Learned estimates of DFT results for real and hypothetical materials:

| Crystal | Functional | Remark | Unrelaxed work of separation [J/m²] |
|---|---|---|---|
| In3W on amorphous ZrO2 | ML-DFT (r2SCAN) | a learned potential made the glass | 0.5 |
| a-Al₂O₃/RhZr interface | ML-DFT (r2SCAN) | a learned potential made the glass | 2.9 |